Estimates for ideal, clean interfaces

formula, method, remark, work of separation [J/m²]
TiAl(101) on a W2C(111) substrate, ML-predicted r2SCAN+rVV10, "this method has passed no lab check, and failed one on pairs that react", 3.81
Cu(111) on Ta-ended Ta2N(10−11) (ε-Fe2N structure), ML-predicted r2SCAN+rVV10, "this method has passed no lab check, and failed one on pairs that react", 3.89
P6/mmm CoSn(20-21) on top of Pm-3m TbZn(100), ML-predicted r2SCAN+rVV10, -, 2.91
P63/mmc Be(0001) on Fm-3m Ir(100), ML-predicted r2SCAN+rVV10, -, 5.52
P63/mmc ScTe(10-11) on top of P6/mmm NbAu2(10-10), ML-predicted r2SCAN+rVV10, -, 2.65
NiAl(110) on a RuB2(210) substrate, ML-predicted r2SCAN+rVV10, "this method has passed no lab check, and failed one on pairs that react", 3.22
Fm-3m ThGe(100) on top of Im-3m Na(110), ML-predicted r2SCAN+rVV10, -, 0.83
I-4 Ni3P(110) on top of Fm-3m Cs2SnCl6(111), ML-predicted r2SCAN+rVV10, this method failed a lab check: work of separation, 0.5
P-31m Ta2N(0001) on top of P-4m2 CdZnTe2(001) [zincblende (100)], ML-predicted r2SCAN+rVV10, this method failed a lab check: work of separation, 2.18
Pm-3m SrTl(100) on top of R-3 CaMgC2O6(10-14), ML-predicted r2SCAN+rVV10, this method failed a lab check: work of separation, 0.64
P-4m2 Si3Ge(110) [diamond structure (100)] on top of I4/mmm Ba2HfS4(001), ML-predicted r2SCAN+rVV10, -, 0.84
I-42d MgSiAs2(001) on top of Fm-3m LiF(100), ML-predicted r2SCAN+rVV10, -, 0.2
P-6m2 ZrTe(11-20) on C2/m NbTe2(20-1), ML-predicted r2SCAN+rVV10, -, 1.29
Pm-3m NiAl(110) on top of P-6m2 LiPd(0001), ML-predicted r2SCAN+rVV10, -, 3.01
Ibam V6Si5(010) on Pnma ScAlO3(100), ML-predicted r2SCAN+rVV10, this method failed a lab check: work of separation, 2.06
Im-3m Mo(100) on top of Fm-3m KBr(110), ML-predicted r2SCAN+rVV10, this method failed a lab check: work of separation, 0.6